## Zr4Ni3Cu [Pmm2]
ML-DFT-r2SCAN results
transverse sound velocity: 2.1 km/s

## ScCl2 [R3m]
ML-r²SCAN+rVV10 results
transverse sound velocity: 2.5 km/s

## tetragonal Ni2Zn [I4/mmm, no. 139]
ML-DFT-r2SCAN results
transverse sound velocity: 2.9 km/s

## triclinic C18H22N4O4 [P-1, no. 2]
ML-r²SCAN+rVV10 results
transverse sound velocity: 2.1 km/s

## tetragonal Eu6AgAl [I4/mmm, no. 139]
ML-DFT-r2SCAN results
transverse sound velocity: 1.5 km/s

## monoclinic Sr2YCu3In4 [C2/m, no. 12]
ML-DFT-r2SCAN results
transverse sound velocity: 1.9 km/s

## IrZn15 [P-6m2]
ML-DFT-r2SCAN results
transverse sound velocity: 2.3 km/s

## tetragonal MgSrGaO4 [I4mm, no. 107]
ML-DFT-r2SCAN results
transverse sound velocity: 3.6 km/s

## LaPtIn [P-62m]
ML-DFT-r2SCAN results
transverse sound velocity: 1.7 km/s

## TiTe4 [P4/mcc]
ML-r²SCAN+rVV10 results
transverse sound velocity: 2.0 km/s

## MgBeSn2P4 [I-4]
ML-r²SCAN+rVV10 results
transverse sound velocity: 3.3 km/s

## Ni6AlSb [P4/mmm]
ML-DFT-r2SCAN results
transverse sound velocity: 3.3 km/s

## C16H10O5 [Pc]
ML-r²SCAN+rVV10 results
transverse sound velocity: 2.0 km/s

## monoclinic Ni3AgPd3Rh2 [C2, no. 5]
ML-DFT-r2SCAN results
transverse sound velocity: 2.5 km/s

## orthorhombic CaLa2Ni [Cmcm, no. 63]
ML-DFT-r2SCAN results
transverse sound velocity: 1.6 km/s

## hexagonal Hf6Zr3Zn2In2Sn2Pd3 [P-62m, no. 189]
ML-DFT-r2SCAN results
transverse sound velocity: 2.4 km/s